Calculated results with some random noise added

## silicon, Se on Si's site next to interstitial Ni
approximate HSE06 results
neutral complex dissociation energy: -0.04 eV